Values estimated by a neural network for possibly hypothetical materials

Sc(0001) on Hf-ended SrHfO3(010) (orthorhombic perovskite structure) by ML-r2SCAN+rVV10 (remark: this method failed a lab check) -> adhesion work (no more than twice the surface energy of the metal) 2.2 J/m2
Ir(111) deposited on Sr-terminated SrHfO3(101) by ML-r2SCAN+rVV10 (remark: this method failed a lab check) -> adhesion work (no more than twice the surface energy of the metal) 1.1 J/m2
Sb(0001) on CaMoO4(112) (scheelite structure) by ML-r2SCAN+rVV10 (remark: this method failed a lab check) -> adhesion work (no more than twice the surface energy of the metal) 0.30 J/m2
La(001) deposited on KBr(110) by ML-r2SCAN+rVV10 (remark: this method failed a lab check) -> adhesion work (no more than twice the surface energy of the metal) 0.46 J/m2
AgMg(110) on MgB2(10−11) (aluminium diboride structure) by ML-r2SCAN+rVV10 (remark: this method failed a lab check) -> adhesion work (no more than twice the surface energy of the metal) 1.9 J/m2
Ga(010) deposited on ZnAl2O4(001) by ML-r2SCAN+rVV10 (remark: this method failed a lab check) -> adhesion work (no more than twice the surface energy of the metal) 0.6 J/m2
Al3Sc(111) on LiGaO2(100) (β-NaFeO2 structure) by ML-r2SCAN+rVV10 (remark: this method failed a lab check) -> adhesion work (no more than twice the surface energy of the metal) 2.0 J/m2
Pt(001) deposited on VB(101) by ML-r2SCAN+rVV10 (remark: this method failed a lab check) -> adhesion work (no more than twice the surface energy of the metal) 4.9 J/m2
Au(001) deposited on Zr-terminated CaZrO3(010) by ML-r2SCAN+rVV10 (remark: this method failed a lab check) -> adhesion work (no more than twice the surface energy of the metal) 1.1 J/m2
Au(111) on Ta2Si(112) (CuAl2 structure) by ML-r2SCAN+rVV10 (remark: this method failed a lab check) -> adhesion work (no more than twice the surface energy of the metal) 2.4 J/m2
Tl(0001) on ZnGa2O4(001) (spinel structure) by ML-r2SCAN+rVV10 (remark: this method failed a lab check) -> adhesion work (no more than twice the surface energy of the metal) 0.8 J/m2
Tl(0001) deposited on LiTaO3(10−10) by ML-r2SCAN+rVV10 (remark: this method failed a lab check) -> adhesion work (no more than twice the surface energy of the metal) 0.42 J/m2
Al(111) on LaGaO3(100) (orthorhombic perovskite structure) by ML-r2SCAN+rVV10 (remark: this method failed a lab check) -> adhesion work (no more than twice the surface energy of the metal) 1.5 J/m2
Sn(100) deposited on KBr(110) by ML-r2SCAN+rVV10 (remark: this method failed a lab check) -> adhesion work (no more than twice the surface energy of the metal) 0.28 J/m2
Ni(111) deposited on RuO2(100) by ML-r2SCAN+rVV10 (remark: this method failed a lab check) -> adhesion work (no more than twice the surface energy of the metal) 2.6 J/m2
Au(111) deposited on MgF2(100) by ML-r2SCAN+rVV10 (remark: this method failed a lab check) -> adhesion work (no more than twice the surface energy of the metal) 0.30 J/m2
Pd(111) deposited on Ta2B(101) by ML-r2SCAN+rVV10 (remark: this method failed a lab check) -> adhesion work (no more than twice the surface energy of the metal) 3.6 J/m2
La(111) on WO2(111) (tugarinovite structure) by ML-r2SCAN+rVV10 (remark: this method failed a lab check) -> adhesion work (no more than twice the surface energy of the metal) 1.8 J/m2
Os(0001) deposited on RuB2(110) by ML-r2SCAN+rVV10 (remark: this method failed a lab check) -> adhesion work (no more than twice the surface energy of the metal) 4.8 J/m2
Nb(110) deposited on B-terminated Ta2B(001) by ML-r2SCAN+rVV10 (remark: this method failed a lab check) -> adhesion work (no more than twice the surface energy of the metal) 5 J/m2
Cu(111) deposited on Y2Si2O7(110) by ML-r2SCAN+rVV10 (remark: this method failed a lab check) -> adhesion work (no more than twice the surface energy of the metal) 0.9 J/m2
Ir(111) deposited on Sn-terminated Zr2SnC(0001) by ML-r2SCAN+rVV10 (remark: this method failed a lab check) -> adhesion work (no more than twice the surface energy of the metal) 3.4 J/m2
Sb(0001) deposited on KBr(001) by ML-r2SCAN+rVV10 (remark: this method failed a lab check) -> adhesion work (no more than twice the surface energy of the metal) 0.21 J/m2
Cd(0001) deposited on YF3(111) by ML-r2SCAN+rVV10 (remark: this method failed a lab check) -> adhesion work (no more than twice the surface energy of the metal) 0.39 J/m2